At the ML-r2SCAN shifted to the HSE06 gap level, MoNiF$_6$ (Cmme, no. 67) shows a Abbe number of 33.0.